These calculated values have been blurred a little, so none is exact

o-hafnium oxide (Pca21), complex of Hf-site Al and Hf-site Zr (Al_Hf–Zr_Hf)
functional: approximate HSE06
E_b (positive means attraction) for Al_Hf⁻ + Zr_Hf⁰ -> (Al_Hf-Zr_Hf)⁻: -0.11 eV